Mg₂ZrAg (#123) by ML-DFT-r2SCAN -> imaginary part of the interband dielectric function at 5 eV 4.9